Output of a DFT surrogate:

ML-r2SCAN gives tetragonal Al5Cd10Ag5Se12S8 (space group #121) an electronic permittivity by r2SCAN of 6.01.
ML-r2SCAN predicts that AgZn2AlS4 (space group I-42m) has an electronic permittivity by r2SCAN of 5.42.
ML-r2SCAN and r2SCAN+rVV10 gives orthorhombic UO2(OH)2 (space group #64) an electronic permittivity of 3.95.
ML-r2SCAN predicts that trigonal Hg(OH)I (space group #164) has an electronic permittivity by r2SCAN of 5.22.
ML-HSE06 predicts that rhombohedral Rb3SmBr6 (space group #148) has an electronic permittivity of 2.64.
ML-HSE06 predicts that triclinic C14H13BrCl2N2O2PtS (space group #2) has an electronic permittivity of 3.17.
ML-HSE06 predicts that orthorhombic (NH4)2AgGaF6 (space group #36) has an electronic permittivity of 2.27.
ML-r2SCAN gives orthorhombic YAgSe2 (space group #19) an electronic permittivity of 7.75.